Estimated by a model fitted to DFT

When the nearest-neighbour configuration of Pd at a site normally held by Si and Cl at an interstitial site in diamond cubic Si in Fd-3m is calculated with surrogate HSE06, the energy released by the reaction Pd_Si(-1) + Cl_i(0) → Pd_Si–Cl_i(-1) is 1.34 eV.
We ran estimated HSE06 on a single Zn atom replacing Ge immediately neighbouring substitutional Si on the Ge site in diamond-cubic Ge and found that its binding energy of the complex formed via Si_Ge(0) + Zn_Ge(-2) → Si_Ge–Zn_Ge(-2) is -0.05 eV.
When a complex of P at a Ti site and Si replacing an O atom in anatase TiO2 in I41/amd is calculated with ML-estimated HSE06, the defect-pair binding energy for P_Ti(+1) + Si_O(+2) → P_Ti–Si_O(+3) is 1.52 eV.
We ran ML-estimated HSE06 on the F_N-S_N pair in h-BN in P63/mmc and found that its binding energy with the Fermi level at the conduction band's bottom is 2.05 eV.
We ran surrogate HSE06 on W on La's site next to interstitial Ni in rhombohedral LaAlO3 and found that its defect-pair binding energy for W_La(0) + Ni_i(0) → W_La–Ni_i(0) is 1.3 eV.
When the Al_Si-N_C pair in 4H-SiC in P63mc is calculated with surrogate HSE06, the complex binding energy for total charge 0 is 0.96 eV.
We ran ML-predicted HSE06 on the nearest-neighbour configuration of Al substituting for Mg and Ti occupying one Mg site in MgO in Fm-3m and found that its pair binding energy for a Fermi level at the conduction band's bottom is 0.14 eV.
We ran ML-HSE06 on a Ga atom occupying an O site paired with Ge in place of one In atom in bixbyite In2O3 in Ia-3 and found that its binding energy (positive if they attract) (Ga_O(+3) + Ge_In(+1) → Ga_O–Ge_In(+4)) is -0.2 eV.
We ran surrogate HSE06 on the first-neighbour pair formed by Sc at a site normally held by Si and an extra Si atom between lattice sites in α-quartz SiO2 and found that its energy gain upon Sc_Si(-1) + Si_i(0) → Sc_Si–Si_i(-1) is 1.01 eV.
When the Nb-on-Ga substitution with Be at an interstitial site as its nearest neighbour in wurtzite GaN in P63mc is calculated with ML-predicted HSE06, the association energy for Nb_Ga(0) + Be_i(+2) + e⁻ → Nb_Ga–Be_i(+1) is 0.81 eV.
When As replacing an Al atom next to Be at an Al site in θ-Al2O3 is calculated with ML-estimated HSE06, the binding energy of the complex formed via As_Al(0) + Be_Al(-1) → As_Al–Be_Al(-1) is 0.16 eV.
When the B_Mo-Nb_Mo pair in 2H-MoS2 in P63/mmc is calculated with estimated HSE06, the pair binding energy for a Fermi level at mid-gap is -0.38 eV.
When a complex of a Fe_Zr substitution and an extra, interstitial N atom in baddeleyite (ZrO2) is calculated with ML-predicted HSE06, the binding energy associated with Fe_Zr(+1) + N_i(+3) → Fe_Zr–N_i(+4) is 0.25 eV.
When the F_As-Mg_Ga complex in zinc-blende GaAs is calculated with ML-HSE06, the binding energy (attraction positive) for F_As(+2) + Mg_Ga(-1) → F_As–Mg_Ga(+1) is 1.55 eV.
When a vacancy left by a missing Be atom in the first coordination shell of the Fe_Be substitutional defect in wurtzite BeO is calculated with ML-predicted HSE06, the energy released by the reaction Fe_Be(-2) + v_Be(-2) → Fe_Be–v_Be(-4) is -1.34 eV.
When As occupying one Ge site and Ba substituting for Ge on neighbouring sites in zinc-blende SiGe (an ordered alloy) is calculated with ML-predicted HSE06, the binding energy in the neutral charge state is 1.04 eV.
When C on P's site next to interstitial O in zinc-blende InP in F-43m is calculated with surrogate HSE06, the neutral-state association energy is 0.44 eV.
When B on Zn's site next to Zr on Zn's site in zinc-blende ZnSe is calculated with surrogate HSE06, the pair binding energy (B_Zn(+1) + Zr_Zn(0) → B_Zn–Zr_Zn(+1)) is 0.39 eV.
When Si on the Sb sublattice immediately neighbouring the Al_Ga substitutional defect in GaSb-I is calculated with ML-estimated HSE06, the pair binding energy for a Fermi level at the conduction band's bottom is 0.01 eV.
We ran surrogate HSE06 on a P atom occupying a Hf site next to a Na_i interstitial in monoclinic HfO2 and found that its binding energy (positive if they attract) (Fermi level at mid-gap) is 0.49 eV.
When Fe in place of one Al atom next to Mn replacing an Al atom in wurtzite AlN is calculated with ML-predicted HSE06, the association energy for Fe_Al(0) + Mn_Al(-1) → Fe_Al–Mn_Al(-1) is 0.29 eV.
We ran ML-HSE06 on the first-neighbour pair formed by Te occupying one O site and a single Ti atom replacing Ga in β-Ga2O3 in C2/m and found that its complex binding energy, Te_O(+2) + Ti_Ga(+1) → Te_O–Ti_Ga(+3) is -0.57 eV.
We ran surrogate HSE06 on arsenic substituting for oxygen paired with an extra, interstitial iron atom in hafnon, HfSiO4 and found that its binding energy (attraction positive) for As_O(0) + Fe_i(+1) → As_O–Fe_i(+1) is 1.73 eV.
We ran surrogate HSE06 on the nearest-neighbour configuration of Ba at a site normally held by Ga and one N atom in place of a host P atom in zinc-blende GaP and found that its equilibrium binding energy at the valence band's top is 0.96 eV.